Machine-learning estimates, not calculations

## CdTe (F-43m), migration of interstitial Co, zinc-blende, charge 0
ML-predicted r2SCAN results
energy barrier for diffusion (excluding formation): 0.34 eV

## SnO2, +3 state of diffusing Lu interstitials, rutile
estimated HSE06 results
long-range migration barrier: 1.53 eV

## Si, +2 state of Si-site Sr with an adjacent Si vacancy, diamond-cubic
ML-predicted r2SCAN results
energy barrier for diffusion (excluding formation): 2.38 eV

## YF3, mobile interstitial Pd with charge +1, orthorhombic
ML-estimated r2SCAN results
energy barrier for diffusion (excluding formation): 1.18 eV